formula & symmetry & theory & highest LO frequency of the IR-active modes [cm-1] \\
\hline
Ac2CdZrO6 & P21/c & ML-r2SCAN & 636 \\
Y2HfO5 & C2/c & ML-r2SCAN & 727 \\